ML-r2SCAN+U and HSE06 gives LiBiMo3O8 (P3m1) a highest polar LO phonon frequency of 804 cm^-1.
ML-r2SCAN predicts that TeSb2O8 (P2_13) has a highest polar LO phonon frequency of 874 cm^-1.
ML-r2SCAN+rVV10 and r2SCAN predicts that Rb3Mg2I7 (I4/mmm) has a highest polar LO phonon frequency of 241 cm^-1.
ML-r2SCAN+rVV10 and r2SCAN predicts that Ga4SbAs3 (P-43m) has a highest polar LO phonon frequency of 268 cm^-1.
ML-r2SCAN predicts that Sc4GeO8 (C2/m) has a highest polar LO phonon frequency of 791 cm^-1.
ML-r2SCAN gives BiNbReO6 (R32) a highest polar LO phonon frequency of 766 cm^-1.
ML-r2SCAN predicts that Ba2Sn3O8 (C2/m) has a highest polar LO phonon frequency of 627 cm^-1.
ML-r2SCAN gives CaMo2O7 (P21) a highest polar LO phonon frequency of 1012 cm^-1.